Machine-learning estimates for known or invented materials (not simulated directly):

ML-r2SCAN meta-GGA run on NiPtO3 [P2_1/c, #14], neutral missing O atom (v(O)), O-rich finished: formation energy = 2.70 eV
ML-r2SCAN meta-GGA run on GaPt [P4/mmm, #123], neutral missing Ga atom (v(Ga)), Ga-rich finished: formation energy = 0.28 eV
ML-r2SCAN meta-GGA run on InPt2Cu [P4/mmm, #123], neutral missing In atom (v(In)), In-rich finished: formation energy = 2.20 eV
ML-r2SCAN meta-GGA run on Sr3MgGe2O8 [C2/c, #15], neutral missing Mg atom (v(Mg)), Mg-rich finished: formation energy = 9.87 eV
ML-r2SCAN meta-GGA run on Sc3GeTe2 [Fddd], neutral Te vacancy, Te-rich finished: formation energy = 3.86 eV
ML-r2SCANh run on BaSr3Mo2O8 [P-1], neutral O vacancy, O-rich finished: formation energy = 5.34 eV
ML-r2SCAN+rVV10 run on AgIn3SSe4 [P1], neutral Ag vacancy, Ag-rich finished: formation energy = 1.05 eV
ML-r2SCAN meta-GGA run on Sr2Au8Bi [C2/m, #12], neutral missing Bi atom (v(Bi)), Bi-rich finished: formation energy = 0.64 eV